Surrogate-model predictions

ZnTe (space group F-43m), Al migration by the interstitial mechanism, zinc-blende, charge +1 | ML-HSE06 | migration barrier: 1.01 eV
gallium nitride, Al–Re defect pair (Al_Ga–Re_Ga) | estimated HSE06 | binding energy (positive if they attract) (Al_Ga(0) + Re_Ga(-1) → Al_Ga–Re_Ga(-1)): 0.02 eV
zinc-blende boron nitride, Fe–S defect pair (Fe_B–S_N) | ML-predicted HSE06 | binding energy (positive if they attract) (Fermi level at the conduction band's bottom): 1.32 eV
germanium, Bi–Mo defect pair (Bi_Ge–Mo_Ge) | surrogate HSE06 (remark: shallow levels aren't counted) | transition level above valence band (+1/0): 0.67 eV
α-quartz germania, Lu–Cu defect pair (Lu_Ge–Cu_i) | surrogate HSE06 | binding energy (positive if they attract) (Lu_Ge(-1) + Cu_i(-1) → Lu_Ge–Cu_i(-2)): 0.2 eV
cadmium telluride, complex of a Te interstitial and an interstitial vanadium atom | ML-estimated HSE06 | binding energy (positive if they attract) (Te_i(0) + vanadium_i(+2) → Te_i–vanadium_i(+2)): 0.43 eV
gallium arsenide, Ca–Ca defect pair (Ca_Ga–Ca_Ga) | ML-HSE06 (remark: shallow levels aren't counted) | transition level above valence band (-1/-2): 0.3 eV
monoclinic hafnia (space group #14), Zr–Ni defect pair (Zr_Hf–Ni_i) | estimated HSE06 | binding energy (positive if they attract) (Zr_Hf(0) + Ni_i(-1) → Zr_Hf–Ni_i(-1)): 0.26 eV
aluminum nitride, As–Co defect pair (As_Al–Co_i) | surrogate HSE06 | binding energy (positive if they attract) (As_Al(+2) + Co_i(+1) → As_Al–Co_i(+3)): -1.2 eV
zinc oxide, Ga–Se defect pair (Ga_Zn–Se_O) | ML-predicted HSE06 | binding energy (positive if they attract) (Fermi level at the valence band's top): -0.44 eV
gallium phosphide, Ta–C defect pair (Ta_Ga–C_i) | ML-estimated HSE06 (remark: shallow levels aren't counted) | transition level below conduction band (+1/0): 1.44 eV
diamond cubic Si (space group Fd-3m), Lu on Si's site next to interstitial Cr | ML-HSE06 | binding energy (positive if they attract) (between neutral defects): 1.47 eV